Machine-learning estimates, not calculations

Crystal  Functional  Remark  Work of separation [J/m2]
P63/mmc Zr3Al3C5(0001) on Cmcm YGe3(010)  estimated r2SCAN+rVV10  -  2.76
P6/mmm YSi2(11-20) on P63/mmc Pt2Si3(0001)  estimated r2SCAN+rVV10  -  2.51
Fe₃Al₂Si₄(010) [Cmcm]/CsAu(110) [Pm3̄m] stack  estimated r2SCAN+rVV10  this method failed a lab check: work of separation  1.34
Al(100) [Fm3̄m]/CaF₂(111) [Fm3̄m] stack  estimated r2SCAN+rVV10  this method failed a lab check: work of separation  0.32
TiC(100) [Fm3̄m]/NdSe₂(100) [P2₁/c] stack  estimated r2SCAN+rVV10  this method failed a lab check: work of separation  0.8
ThN(100) [Fm3̄m]/NdBO₃(100) [Pnma] stack  estimated r2SCAN+rVV10  this method failed a lab check: work of separation  1.68
Co(110) [Fm3̄m]/InP(110) [F4̄3m] stack  estimated r2SCAN+rVV10  this method failed a lab check: work of separation  2.7
Fm-3m YP(100) on P4/nmm LaCuOSe(101)  estimated r2SCAN+rVV10  this method failed a lab check: work of separation  1.22